Estimated by a model fitted to DFT

We ran surrogate HSE06 on Ni on La's site next to interstitial Fe in rhombohedral LaAlO3 (remark: shallow levels aren't counted) and found that its transition level below conduction band (-1/-2) is 0.95 eV.
When an Ag_Si substitution paired with calcium in place of one silicon atom in quartz (SiO2) (P3221) is calculated with surrogate HSE06 (remark: shallow levels aren't counted), the +1/0 transition level relative to the CBM (downward) is 6.72 eV.
When the Te_Si-V_C pair in 3C-SiC (F-43m) is calculated with estimated HSE06 (remark: shallow levels aren't counted), the charge transition level (+4/+2) below the conduction band minimum is 1.91 eV.